According to ML-r2SCAN+rVV10, TaIrSi (F-43m) has an electron effective mass m* of 0.29 m_0. According to ML-r²SCAN, the amorphous ZrO2–La3Ni interface (remark: a learned potential made the glass; this method failed a lab check) has a gate electrode EWF of 3.58 eV. According to ML-r²SCAN, LuMoO3 (R-3, No. 148) (temperature: 300) has a κL (avg., isotopically pure, 300 K, r2SCAN-BTE) of 14.6 W/m-K. According to ML-r²SCAN, Sr34Zn12N11 (Cmmm, No. 65) has an E_f of -0.46 eV/atom. At the ML-r2SCAN+rVV10 level, orthorhombic LaRhO3 (001) with a cubic YSb (100) overlayer (remark: this method failed a lab check) shows an ideal work of separation of 1.94 J m⁻². At the ML-r2SCAN with HSE06 band edges level, N incorporated on the O sublattice in ZnO (P6_3mc, No. 186) (remark: further charges may be stable) shows an E(0/−1) - E_VBM of 1.55 eV. According to ML-r2SCAN+rVV10 with HSE06 band edges, Fm-3m Ag(110) on F-43m ErAuSn(100) (remark: this method failed a lab check; 4f levels left out) has a Schottky barrier height for electrons of 0.14 eV. At the ML-r²SCAN level, the amorphous Al2O3–crystalline Nb3YN4 interface, interfacial oxygen 7 nm⁻² (remark: a learned potential made the glass; this method failed a lab check) shows a gate electrode EWF of 5.16 eV. At the ML-r2SCAN+rVV10 level, ordered Ba0.5Sr0.5RhGe (P4mm, No. 99) shows a modulus of rigidity of 23.8 GPa. According to ML-HSE06 with spin–orbit coupling, In0.75Al0.25As0.3125P0.125Sb0.5625/Zn0.3125Mg0.6875Te on Zn0.3125Mg0.6875Te(110) (remark: this method failed a lab check) has a valence band lineup (first layer measured from the second layer) of 1.01 eV. At the ML-r²SCAN level, Y3N2 (Fddd, No. 70) shows a modulus of rigidity of 74 GPa. At the ML-r²SCAN level, YScCu4 (P4/mmm, No. 123) shows an E_f of -0.17 eV/atom. At the ML-r²SCAN level, the (110) surface of LaRhAu (Imma, No. 74) shows a surface energy γ of 1.13 J m⁻². At the ML-r2SCAN with HSE06 band edges level, ScSb on Si(001) (remark: this method failed a lab check) shows a Schottky barrier height for electrons of 0.22 eV. At the ML-HSE06 level, amorphous GeLaTaAlON (18.3 at.% Ge, 11.7 at.% La, 5.8 at.% Ta, 3.1 at.% Al, 36.7 at.% O and 24.4 at.% N) (remark: a learned potential made the glass) shows an estimated bandgap energy with band tails included of 3.71 eV. According to ML-r²SCAN, Ca2Ag3F8 (C2/m, No. 12) has an E_f of -2.55 eV/atom. According to ML-r²SCAN, a ZrRuSi contact to InGaAs2 (110) has an interface energy of 0.81 J m⁻². At the ML-r²SCAN level, Na3WO3F3 (R3) shows a valence-band hole effective mass of 17.3 m_0. According to ML-r²SCAN, a neutral missing Ti atom in antiperovskite Ti3InN (Ti-rich regime) has a formation energy E_f of 1.52 eV. According to ML-r²SCAN, MgHfVB2N2 (R3m, No. 160) has an estimated band gap of 0.00 eV. At the ML-r2SCAN+rVV10 with HSE06 band edges level, the cubic Sr3SnO (111)/rhombohedral MgAl2Se4 (0001) contact (remark: this method failed a lab check) shows a Schottky barrier height for electrons of 0.01 eV. At the ML-r2SCAN+rVV10 level, amorphous Pd62Pb38 oxide (remark: a learned potential made the glass) shows a dens. of 7.17 g/cm3. At the ML-HSE06 level, C5H3BrO2 (Pna2_1, No. 33) shows an estimated band gap of 3.90 eV. According to ML-r²SCAN, Pt2Cu9Au (I4/mmm, No. 139) has an estimated band gap of 0.00 eV. According to ML-r2SCAN+rVV10, the (0001) surface of MoGaAl (P3_212, No. 153) has an E_vac − EF of 4.31 eV. According to ML-r2SCAN+rVV10, RaIn2Po4 (I422, No. 97) has a valence-band hole effective mass of 0.52 m_0. At the ML-r2SCAN+rVV10 level, amorphous SiMgON (26.3 at.% Si, 14.2 at.% Mg, 45.3 at.% O and 14.3 at.% N) (remark: a learned potential made the glass) shows an elastic modulus (E) of 119 GPa. According to ML-r²SCAN, YbCu4Ag (F-43m, No. 216) has a plasma frequency of 3.96 eV. According to ML-r2SCAN+rVV10, tetragonal CuGaSe2 (101) with a hexagonal Ta4AlC3 (0001) overlayer (remark: this method failed a lab check) has an ideal work of separation of 2.49 J m⁻². According to ML-r2SCAN+U, FeSnF4 (P-1, No. 2) (remark: without LO-TO splitting) has a top zone-centre optical mode of 454 cm-1. At the ML-r²SCAN level, Cu2TaAl (P2_1, No. 4) shows a modulus of rigidity of 75 GPa. According to ML-r2SCAN+rVV10, hexagonal Li3N (10-10) with a tetragonal NbAs (001) overlayer (remark: this method failed a lab check) has an ideal work of separation of 1.88 J m⁻².